Compound & Theory & Remark & Electron barrier from the first layer into the second [eV] \\
\hline
In0.25Ga0.75As0.125Sb0.875/In0.3125Ga0.6875As0.5Sb0.5 on GaSb(001) & ML-HSE06 + spin-orbit coupling & this method failed a lab check & -0.27 \\
In0.5625Al0.3125Ga0.125P/Ge0.90625Sn0.09375 on GaAs(001) & ML-HSE06 + spin-orbit coupling & this method failed a lab check & -0.37 \\
junction between In$_{x}$Ga$_{1-x}$P (x = 0.625) and In$_{x}$Al$_{1-x}$P (x = 0.6875), strained to CdS$_{0.125}$Se$_{0.875}$ (001) & ML-HSE06 + spin-orbit coupling & this method failed a lab check & 0.34 \\
junction between AlAs and Si$_{1-x}$Ge$_{x}$ (x = 0.84375), strained to Ge$_{0.9}$Sn$_{0.1}$ (001) & ML-HSE06 + spin-orbit coupling & this method failed a lab check & -0.08 \\
junction between GaAs$_{1-x}$Sb$_{x}$ (x = 0.125) and In$_{0.125}$Ga$_{0.875}$As$_{0.625}$P$_{0.375}$, strained to InP (110) & ML-HSE06 + spin-orbit coupling & this method failed a lab check & 0.05 \\
junction between Si$_{1-x}$Ge$_{x}$ (x = 0.9375) and Si$_{0.78125}$Ge$_{0.125}$Sn$_{0.09375}$, strained to Si (001) & ML-HSE06 + spin-orbit coupling & this method failed a lab check & -0.36 \\
junction between Al$_{0.125}$Ga$_{0.875}$P$_{0.375}$Sb$_{0.625}$ and AlAs, strained to GaAs (001) & ML-HSE06 + spin-orbit coupling & this method failed a lab check & -0.21 \\
junction between In$_{x}$Al$_{1-x}$As (x = 0.75) and InAs$_{1-x}$P$_{x}$ (x = 0.75), strained to In$_{0.125}$Al$_{0.875}$Sb (001) & ML-HSE06 + spin-orbit coupling & this method failed a lab check & 0.05 \\
junction between Al$_{x}$Ga$_{1-x}$P (x = 0.125) and Al$_{0.0625}$In$_{0.9375}$As$_{0.125}$Sb$_{0.875}$, strained to GaP (001) & ML-HSE06 + spin-orbit coupling & this method failed a lab check & -0.77 \\
junction between InP and In$_{0.375}$Al$_{0.5625}$Ga$_{0.0625}$As$_{0.9375}$P$_{0.0625}$, strained to InAs$_{0.25}$P$_{0.75}$ (001) & ML-HSE06 + spin-orbit coupling & this method failed a lab check & 0.30 \\
junction between AlSb and Al$_{x}$Ga$_{1-x}$Sb (x = 0.125), strained to In$_{0.3125}$Ga$_{0.6875}$Sb (110) & ML-HSE06 + spin-orbit coupling & this method failed a lab check & -0.66 \\
junction between In$_{0.875}$Al$_{0.125}$P$_{0.9375}$Sb$_{0.0625}$ and InP, strained to InP (001) & ML-HSE06 + spin-orbit coupling & this method failed a lab check & -0.10 \\
junction between InP and In$_{0.8125}$Al$_{0.1875}$As$_{0.0625}$P$_{0.9375}$, strained to In$_{0.875}$Al$_{0.125}$P (110) & ML-HSE06 + spin-orbit coupling & this method failed a lab check & 0.18 \\
junction between Si$_{1-x}$Ge$_{x}$ (x = 0.8125) and Si$_{1-x}$Ge$_{x}$ (x = 0.53125), strained to GaAs (110) & ML-HSE06 + spin-orbit coupling & this method failed a lab check & -0.12 \\
Al0.875Ga0.125As0.5Sb0.5/In0.5625Al0.0625Ga0.375As on InP(001) & ML-HSE06 + spin-orbit coupling & this method failed a lab check & -0.90 \\
GaAs/Al0.875Ga0.125P on GaAs(001) & ML-HSE06 + spin-orbit coupling & this method failed a lab check & -0.28 \\
GaAs/Al0.875Ga0.125P0.75Sb0.25 on In0.5625Al0.4375P(001) & ML-HSE06 + spin-orbit coupling & this method failed a lab check & -0.03 \\
junction between In$_{x}$Al$_{1-x}$As (x = 0.4375) and Al$_{0.5}$Ga$_{0.5}$As$_{0.4375}$Sb$_{0.5625}$, strained to InP (110) & ML-HSE06 + spin-orbit coupling & this method failed a lab check & 0.39 \\
In0.4375Ga0.5625As0.6875P0.3125/ZnS0.3125Se0.5Te0.1875 on GaAs(001) & ML-HSE06 + spin-orbit coupling & this method failed a lab check & 0.35 \\
junction between In$_{x}$Ga$_{1-x}$As (x = 0.75) and Al$_{x}$Ga$_{1-x}$Sb (x = 0.125), strained to GaSb (001) & ML-HSE06 + spin-orbit coupling & this method failed a lab check & 0.96 \\
junction between Al$_{0.375}$Ga$_{0.625}$As$_{0.25}$Sb$_{0.75}$ and In$_{0.25}$Al$_{0.375}$Ga$_{0.375}$Sb, strained to In$_{0.3125}$Ga$_{0.6875}$Sb (001) & ML-HSE06 + spin-orbit coupling & this method failed a lab check & 0.25 \\
junction between In$_{x}$Al$_{1-x}$As (x = 0.5) and AlAs$_{1-x}$Sb$_{x}$ (x = 0.8125), strained to GaAs (110) & ML-HSE06 + spin-orbit coupling & this method failed a lab check & -0.12 \\
junction between Zn$_{x}$Cd$_{1-x}$Se (x = 0.375) and GaAs, strained to InP (001) & ML-HSE06 + spin-orbit coupling & this method failed a lab check & 0.08 \\
junction between GaAs$_{1-x}$Sb$_{x}$ (x = 0.6875) and Cd$_{0.875}$Mg$_{0.125}$S$_{0.3125}$Se$_{0.6875}$, strained to Al$_{0.5625}$Ga$_{0.4375}$Sb (001) & ML-HSE06 + spin-orbit coupling & this method failed a lab check & -0.14 \\
junction between GaAs and In$_{0.25}$Al$_{0.625}$Ga$_{0.125}$As, strained to GaAs (001) & ML-HSE06 + spin-orbit coupling & this method failed a lab check & 0.25 \\
junction between GaAs$_{1-x}$Sb$_{x}$ (x = 0.5) and In$_{0.9375}$Al$_{0.0625}$As$_{0.4375}$P$_{0.5625}$, strained to InP (001) & ML-HSE06 + spin-orbit coupling & this method failed a lab check & -0.29 \\
junction between Hg$_{0.25}$Zn$_{0.5625}$Cd$_{0.1875}$S$_{0.5625}$Se$_{0.25}$Te$_{0.1875}$ and GaAs$_{1-x}$P$_{x}$ (x = 0.3125), strained to Hg$_{0.3125}$Mg$_{0.6875}$S (001) & ML-HSE06 + spin-orbit coupling & this method failed a lab check & 0.58 \\
Al0.5625Ga0.4375Sb/AlAs0.125Sb0.875 on InP(001) & ML-HSE06 + spin-orbit coupling & this method failed a lab check & -0.06 \\
junction between In$_{x}$Ga$_{1-x}$As (x = 0.9375) and AlSb, strained to InP (110) & ML-HSE06 + spin-orbit coupling & this method failed a lab check & 0.84 \\
junction between In$_{0.75}$Ga$_{0.25}$As$_{0.4375}$P$_{0.5625}$ and In$_{x}$Al$_{1-x}$Sb (x = 0.125), strained to InP (110) & ML-HSE06 + spin-orbit coupling & this method failed a lab check & 0.59 \\
junction between InAs and AlAs$_{1-x}$Sb$_{x}$ (x = 0.375), strained to GaSb (001) & ML-HSE06 + spin-orbit coupling & this method failed a lab check & 0.99 \\
In0.6875Ga0.3125As/Al0.3125Ga0.6875As0.4375Sb0.5625 on InP(001) & ML-HSE06 + spin-orbit coupling & this method failed a lab check & 0.91 \\